Calculated results with some random noise added

beta-Ga₂O₃ [C2/m, monoclinic], Ge substitutional on Ga next to a N substitutional on O / approximate hybrid DFT (HSE06) (remark: Ge_Ga–N_O(+5) is lower with its parts further apart; Ge_Ga–N_O(+5) may not be converged) / complex binding energy (positive if bound) for Fermi level at the host's own trapped hole's level: -1.62 eV